Machine-learning estimates for possibly hypothetical materials.

ML-r²SCAN run on NaZr3O2N2 (space group P63/mmc, No. 194) finished: reflectance (633 nm) = 58.7 %